K4Ru(NO2)6(10-11) surface (R-3, No. 148) (from the bulk band edges) was studied in ML-HSE06, where its VBM depth below vacuum equals 6.3 eV.
Within ML-r²SCAN with HSE06 band edges, ZrN on Ga2AsP(001) (remark: this method failed a lab check) is found to have a φBn of 1.1 eV.
Within ML-HSE06, LiNa2FeO4 (C2221, No. 20) is found to have an estimated E_gap of 2.3 eV.
Cd4MnS5 (R3m) was studied in ML-r²SCAN+rVV10, where its estimated E_gap equals 1.5 eV.